Crystal, Symmetry, Case, Theory, Remark, Transition level above valence band (0/-1) [eV]
Na3SbO3, I-43m, Ho on Na's site, ML-HSE06 hybrid DFT, further charges may be stable; 4f levels left out, 3.47